CoGaPtTi (space group I-4m2); ML-DFT (r2SCAN); elastic constant (C13): 166 GPa